Predictions of a model fitted to DFT for known or invented materials (not simulated directly):

amorphous Sn46Mg27Zn23Hf4 oxide
functional: ML-DFT-r2SCAN
remark: a learned potential made the glass
static k value: 14.0

InAlN2 in Pna21, In vacancy
functional: an ML model of the study of a defect (r2SCAN, against HSE06's band edges, with one trapped carrier's self-interaction removed)
remark: further charges may be stable
defect formation energy at mid-gap under the most favorable growth conditions: 6.19 eV

BaSr6Mg(0 0 1) in No. 38
functional: ML-DFT-r2SCAN
γ_surf: 0.33 J m⁻²

C13H13N3OS in R3m
functional: ML-DFT-HSE06
ε_inf: 2.93

GaCu3O2(SeO3)2Cl in No. 59
functional: ML-r2SCAN+rVV10
modulus of elasticity in shear: 34.6 GPa

In4Al3Zn in No. 25
functional: ML-DFT-r2SCAN
bulk resistivity at room temperature: 10.5 uOhm cm

IrSr on amorphous Al2O3
functional: ML-DFT-r2SCAN
remark: a learned potential made the glass
work of separation W_sep without relaxation: 1.94 J m⁻²

Ba8Pt2Au in No. 12
functional: ML-DFT-r2SCAN
bulk modulus: 12.6 GPa

amorphous Si0.9Sc0.1O1.19N0.51 on GaN
functional: ML-r2SCAN with hybrid band edges
remark: a learned potential made the glass; this method failed a lab check
conduction-edge offset (Si0.9Sc0.1O1.19N0.51 relative to GaN): 3.25 eV

ZrNi3(10-10) (P63/mmc)/LiAlSi(100) (F-43m) contact
functional: ML-r2SCAN+rVV10 with HSE06 band edges
remark: this method failed a lab check
Schottky barrier height for electrons: 0.32 eV

ZnCd2Pd3Pb6O18 in No. 160
functional: ML-DFT-HSE06
estimated E_gap: 0.68 eV

ordered Ga0.25Al0.75N(0001) in No. 186, from the bulk band edges
functional: ML-DFT-r2SCAN
ionization energy: 6.15 eV